Values estimated by a neural network for possibly hypothetical materials (not calculations):

U2Co2H(001) surface (Cmce) by ML-DFT-PBEsol → E_surf 1.8 J m⁻²
Dy2PbTe (I41/amd), (110) surface by ML-r2SCAN+rVV10 → E_surf 0.8 J m⁻²
PrRu2Si2(001) surface (Fddd) by ML-DFT (r2SCAN) → E_surf 1.7 J m⁻²
Nb4FeGe3 (I4/mcm), (001) surface by ML-DFT (r2SCAN) → E_surf 1.9 J m⁻²
Ti9C2Mn4 (P-3c1), (0001) surface by ML-DFT-PBEsol → E_surf 2.5 J m⁻²
ScCr2Ga4(100) surface (I-43d) by ML-DFT (r2SCAN) → E_surf 1.3 J m⁻²
Zr3Pt2Si3(021) surface (Cmcm) by ML-DFT (r2SCAN) → E_surf 2.0 J m⁻²
NiSe2O5 (C2/c), (110) surface by ML-r2SCAN+U → E_surf 0.3 J m⁻²